* cubic Sc$_5$Co$_2$Si$_2$Ge$_2$ (space group Pm$\bar{3}$m, No. 221): ML-r²SCAN ρ(300 K) 67 uOhm cm
* orthorhombic Cu$_2$AgZn$_3$ (space group Immm, No. 71): ML-r²SCAN estimated band gap 0.00 eV
* trigonal rubidium aluminum molybdate (RbAlMo$_2$O$_8$) (space group P$\bar{3}$m1, No. 164): ML-r2SCAN+rVV10, without spin-orbit coupling, over all directions average electron effective mass 5.9 m_0
* β-Al$_{0.75}$In$_{0.5}$Ga$_{0.75}$O$_3$–β-(Al$_x$Ga$_{1-x}$)$_2$O$_3$ (x = 0.25) heterointerface grown on β-Al$_{0.75}$Ga$_{1.25}$O$_3$(001): an ML model of a dielectric-dependent hybrid + spin-orbit coupling (remark: this method failed a lab check) valence-band edge of β-Al$_{0.75}$In$_{0.5}$Ga$_{0.75}$O$_3$ above that of β-Al$_{0.5}$Ga$_{1.5}$O$_3$ 0.19 eV